Estimates, from a fitted model

# ML-estimated energy gap [electron-volts]; ML-estimated bulk modulus [gigapascals]; ML-estimated formation enthalpy [eV per atom]; ML-estimated tensile modulus [GPa]
LiCs3Ge3Se8 [#125], 2.2 14.3 -0.89 20.8
Ba2SSe, 3.5 43.5 -2.37 62
gallium iron chloride Ga0.04Fe0.96Cl2, 3.9 25.2 -1.18 34.4
Rb2SnAs2O6, 3.8 42.9 -1.78 61
MnAl2O3F2, 6.0 155 -3.35 193
InP0.16Sb0.84, 0.21 51 -0.17 58
Nd0.8Tb3.2GaSbS9 [#41], 2.2 68 -1.74 80
TiIO, 1.7 34.8 -2.19 60
lanthanum neodymium oxide LaNdO3, 5.1 132 -3.74 152
IrMnCa2Na2O8, 0.9 93 -2.07 122
ZnMnSi2Te6, 1.2 33.0 -0.37 39.7
Bi2Te0.87Se2.13, 0.24 41.9 -0.25 51
potassium aluminum selenide KAlSe2, 3.5 21.9 -1.35 26.3
Ba2MnRb0.7Ag1.16Se2O2, 1.5 53 -1.87 72
gallium silver sulfide Ga1.94Ag0.06S2.9, 2.9 47.7 -1.00 63
gadolinium indium bismuth oxide Gd2In2Bi2O9, 3.0 121 -2.31 143
Cs2SnI5.83Br0.17, 1.3 10.4 -1.08 13.1
rubidium hafnium oxide Rb2HfO6, 4.8 39.5 -1.81 44.1
terbium vanadium lanthanum sulfide TbV2LaS8, 1.5 58 -1.46 58
potassium gallium vanadium oxide K5Ga0.94V0.06O4, 3.0 39.9 -1.73 38.5
aluminum indium phosphide Al0.41In0.59P, 2.3 77 -0.51 99
EuSiAg2Se4, 2.0 43.5 -0.89 41.2
K2.6Cs0.4P, 1.0 17.2 -0.40 18.7
In0.5Ga0.1As0.5P0.9, 1.0 58 -0.20 76